Estimates, from a fitted model

# ML-estimated fundamental gap [electron-volts]; ML-estimated average volume per atom [Å³/atom]; ML-estimated thermal conductivity λ [W/(m K)]
V2SnCs2S4 | 1.17 27.4 1.09
Fe1.94Ni0.06O3 | 2.14 10.13 9.3
orthorhombic PdCs2S2 (Immm, no. 71) | 1.80 29.6 1.26
ScAgTe2 | 0.79 26.8 1.00
orthorhombic IrCe3O7 (Cmcm, no. 63) | 1.02 13.65 3.49
Na0.03Rb0.97PrSe2 | 2.88 32.4 1.75
CoTe1.99S0.01O5 | 3.36 14.69 1.86
H4C4BrN3 (Cmce) | 3.53 11.97 2.42
Zn3Sc4ErCsS11 | 2.22 22.0 1.49
Al10NbSr2Na3O21 | 5.04 12.98 2.38
Cd0.5Ba0.5HgSe2 | 1.59 28.8 0.373
Sm0.7Nd0.3ScO3 | 5.41 12.89 2.22
InGd3S6 | 1.92 22.3 1.16
Ca5Ga4Se10 | 2.30 25.7 1.44
V2NaPTe10 | 0.51 30.6 0.65
CdEuCs3Br5Cl2 | 2.96 37.7 0.52
SnAg3KTe4 | 0.89 32.1 0.319
PAgClF3 | 4.79 17.75 0.465
TbLiSe2 | 2.58 23.5 2.05
CaS0.89O0.11 | 4.42 22.1 8.6
SrP2O4 | 5.64 15.22 2.84
SmP2BiO8 | 4.34 13.08 1.78
In2HgSnSe6 | 1.46 28.0 0.72
Rb0.7Cs0.3BH4 | 6.73 14.39 1.65
Ag2NiSe2 | 0.39 18.58 2.51
LiAl0.16B0.84O2 | 7.01 9.26 3.88
EuLiPSe3.8Te0.2 | 1.94 26.0 1.05
Hg2LiIO2 | 2.54 20.2 0.93
Y0.94Eu0.06PO4 | 8.18 12.05 8.1
CdSnAs0.16P1.84 | 1.07 25.3 4.50
Na4NCl | 1.92 19.86 2.55
Sc0.995Eu0.005VO4 | 3.52 11.86 6.2